Output of a DFT surrogate for real and hypothetical materials

We ran ML-r2SCAN on tetragonal intermetallic Sc₃CoIr (P4mm) and found that its largest principal plasma frequency is 3.32 eV. When tetragonal intermetallic CuPd₃Pt₁₂ (P4/mmm) is calculated with ML-r2SCAN, the DOS at the Fermi level (SOC included) is 1.41 per eV per atom. When tetragonal intermetallic ZrPd₄Hf₂ (P4₂/mnm) is calculated with ML-r2SCAN, the 12 component of the elastic stiffness tensor in Voigt notation is 153 GPa. We ran ML-HSE06 on the (111) surface of K2CoF6 (Fm-3m) (from the bulk band edges) and found that its conduction band minimum below the vacuum level is 5.45 eV. When monoclinic YVO₄ (yttrium vanadium oxide) (C2/c) is calculated with ML-r2SCAN, the αh is 4.1. We ran ML-r2SCAN on monoclinic CaZn₁₁Ge (calcium zinc germanide) (C2/m) and found that its E_coh is 1.79 eV/atom. We ran ML-r²SCAN+rVV10 shifted to the HSE06 gap on monoclinic C₈H₂₀Br₄N₂Pb (P2₁/c) and found that its α_direct at λ = 589 nm is 0.0 per μm. We ran ML-r2SCAN on orthorhombic intermetallic La₂Pt₄Zn₅ (Fmmm) and found that its bandgap calculated with spin–orbit coupling (SOC) is 0.00 eV.